# Values estimated by a neural network for materials that may not exist (not first-principles results)

According to ML-r²SCAN+rVV10 shifted to the HSE06 gap, triclinic Al7 Cl1 H5 O3 [P-1] has an ideal solar cell efficiency for a 0.5 μm thick absorber with direct absorption only of 12.5 %. At the ML-r²SCAN+rVV10 shifted to the HSE06 gap level, triclinic lithium lead plutonium bromide (Li2PbPuBr8) [P-1] shows an ideal solar cell efficiency for a 0.5 μm thick absorber with direct absorption only of 22.7 %. At the ML-r²SCAN+U+rVV10 shifted to the HSE06 gap level, Cu2XeF10 [P422] shows an ideal solar cell efficiency for a 0.5 μm thick absorber with direct absorption only of 0.1 %. At the ML-r²SCAN shifted to the HSE06 gap level, monoclinic cesium copper thorium selenide (Cs2Cu2ThSe4) [C2/m] shows an ideal solar cell efficiency for a 0.5 μm thick absorber with direct absorption only of 16.1 %.